However they are worded, all statements below give machine-learned estimates of the named method's results, not calculations or measurements. Some random noise has been added.

ML-r2SCAN puts the relaxed separation energy per unit area for fluorite-type PbF2(111) covered first with 1.3e15 B atoms per square centimetre and then with Pd(001) (remark: not checked against measurements) at about 0.5 J/m².
For Sb(0001) on La2SiO5(100) (X1 oxyorthosilicate structure) with Ti at a dose of 1.3e15 cm^-2 trapped beneath the film (remark: this method failed a lab check: a work of adhesion's change between two substrates), ML-r2SCAN+rVV10 gives the work of separation after relaxation as 0.4 J/m².
The relaxed work of separation (impurity left on the energetically preferred surface) obtained with ML-r2SCAN for CoSi2(111) (fluorite structure) coated with Sb(0001), with Cr at a coverage of 0.43 ML at the boundary (remark: not checked against measurements) is 0.7 J/m².
Checked the ML-r2SCAN+rVV10 relaxed separation work (lower of the values for leaving the impurity on the film or on the substrate) for NiAl(110)/fluorite-type CoSi2(111) with 5.1e14 atoms/cm² of H between film and substrate (remark: this method has passed no lab check, and failed one on pairs that react) and got 2.3 J/m2.
In the case of Ta(110) bonded to ZrO2-ended BaZrO3(001) (cubic perovskite structure) with S at an areal density of 7.1 nm^-2 in between (remark: this method failed a lab check: a work of adhesion's change between two substrates), the film-substrate work of separation (including relaxation, with the impurity remaining on the surface where it is more stable) from ML-r2SCAN+rVV10 is about 0.7 J/m².
With exchange and correlation described by ML-r2SCAN, the work of separation (relaxed, with the impurity staying on whichever surface gives the lower energy) for the Cu(111)/Zr-ended aluminium diboride-type ZrB2(0001) stack with 3.3 atoms of C per square nanometre between the layers (remark: not checked against measurements) is 3.5 J/m2.
